BaAs2O6 in P-31m was studied in ML-r²SCAN, where its static relative permittivity equals 10.2.
Within ML-r²SCAN+rVV10, amorphous 62.9SiO₂–24.7TiO₂–12.4In₂O₃ (mol%) (remark: a learned potential made the glass) is found to have an E-modulus of 75 GPa.
Within ML-r²SCAN, amorphous Ni₅₅Nb₂₄Ta₁₄B₇ (remark: a learned potential made the glass) is found to have a volumetric mass density of 10.26 g/cm^3.
MnNb2FePdO10 in P213 was studied in ML-r²SCAN, where its ion-clamped dielectric constant (r²SCAN) equals 6.69.
an antimony gate on a-Al₂O₃, with 7 O/nm² at the interface was studied in ML-r²SCAN (remark: a learned potential made the glass; this method failed a lab check), where its effective gate work function φ_m,eff equals 5.20 eV.
Tin vacancy migration in Sn₂MnNa₂S₆ in C2/m (ion charge: 1, path: the easiest) was studied in ML-r²SCAN on a learned potential's paths, where its diffusion barrier equals 1.09 eV.
Within ML-r²SCAN+rVV10, C₂₀H₁₈N₂O₂S₂ in P1̄ is found to have an estimated band gap of 2.84 eV.
A neutral vacant nitrogen site in Zr₂RbN₃ in P3̄m1 (under nitrogen-rich conditions) was studied in ML-r²SCAN, where its defect formation enthalpy ΔH_f equals 3.59 eV.
ZrAg₂O₃ in P6₃cm was studied in ML-r²SCAN, where its formation energy from the elements equals -1.86 eV per atom.
the aluminum(111)–single-layer tin diselenide interface was studied in ML-r²SCAN+rVV10, where its W_ad (unrelaxed) equals 4.88 J/m2.
Within ML-r²SCAN, Zr₅Sr₈ in Pm3̄m is found to have a shear modulus of 13.0 GPa.
Within ML-r²SCAN, In₄Zn₃Sn₁₂Se₂₈ in P1 is found to have a formation energy from the elements of -0.48 eV per atom.
Within ML-r²SCAN+rVV10 with HSE06 band edges, a copper(110)/SrCaSn(100) Schottky contact (remark: this method failed a lab check) is found to have an electron Schottky barrier of 0.21 eV.
Within ML-r²SCAN+rVV10, Bi₂Pb₂S₄Se in P3̄m1 is found to have an average LTC at 300 K excluding isotope scattering, from r2SCAN Boltzmann transport calculations of 1.29 W/m·K.
Within ML-r²SCAN+rVV10 with HSE06 band edges, I-42d MgGeP2(001) on P63/mmc MoTe2(0001) is found to have a valence band offset (MgGeP₂ relative to MoTe₂) of -0.25 eV.
Within ML-HSE06, a (110)-oriented surface of As₃YP₃ in P2₁/c (from the bulk band edges) is found to have an E_vac − E_VBM of 5.15 eV.
Within ML-r²SCAN+rVV10, amorphous Sn34As66 (remark: a learned potential made the glass) is found to have a volumetric mass density of 5.74 g/cm^3.
Within ML-r²SCAN, CoLi₄B₃O₈ in P2₁/c is found to have a high-frequency dielectric constant of 3.46.
Within ML-r²SCAN, the (130) surface of Ca3Au2Rh3 in Cmcm is found to have a γ_surf of 1.07 J/m2.
In₂Ni₂Y in R3̄ was studied in ML-HSE06, where its estimated band gap equals 0.00 eV.
Within ML-HSE06, TlVF4·H2O in C2/c is found to have an estimated band gap of 3.61 eV.
Within ML-r²SCAN, amorphous SiO2/HfO2 with an oxide layer of 50% Eu and 50% Li (remark: a learned potential made the glass; this method failed a lab check; the HfO2 is largely crystalline) is found to have a threshold-voltage change (ΔV_TH) of -0.695 V.
Within ML-DD-RSH-CAM, copper replacing sulfur in SnS₂ in R3̄m (remark: further charges may be stable) is found to have a (0/-1) defect level above the top of the valence band of 2.25 eV.
Potassium replacing hydrogen in C₆H₄ClNO₃ in P2₁/c was studied in ML-r²SCAN+rVV10 with HSE06 band edges (remark: further charges may be stable), where its (0/-1) defect level above the top of the valence band equals 2.70 eV.
Ir₂BaSb₂ in P2₁/m was studied in ML-r²SCAN, where its formation energy from the elements equals -0.61 eV per atom.
Within ML-r²SCAN, Zr3U3Ti4BiC8Se in P-1 is found to have an ω_p of 1.58 eV.
Within ML-r²SCAN+rVV10 with HSE06 band edges, the rhombohedral gallium oxide (0001)/Y₃TaO₇(100) interface is found to have a valence band offset (Ga₂O₃ relative to Y₃TaO₇) of -1.05 eV.
Within ML-HSE06 + SOC, Zn0.5625Cd0.4375Se/In0.6875Al0.0625Ga0.25As0.75Sb0.25 on InAs(001) (remark: this method failed a lab check) is found to have a conduction band offset (In₀.₆₈₇₅Al₀.₀₆₂₅Ga₀.₂₅As₀.₇₅Sb₀.₂₅ relative to Zn₀.₅₆₂₅Cd₀.₄₃₇₅Se) of -0.32 eV.
Within ML-r²SCAN+U, a (101̄1)-oriented surface of ZrMn₂Ba₃O₉ in P6₃/mmc is found to have a γ_surf of 1.30 J/m2.
NbMn₄TaSc₂O₁₂ in C2/m was studied in ML-r²SCAN+U, where its shear modulus equals 78 GPa.
Within ML-r²SCAN+rVV10, ordered AlSb₀.₂As₀.₈ in I4̄ is found to have a shear modulus of 41.3 GPa.
Within ML-r²SCAN+rVV10, P-3m1 NiTe2(0001) on Pm-3n Nb3Sn(100) (remark: this method failed a lab check) is found to have an interface separation energy of 2.22 J/m2.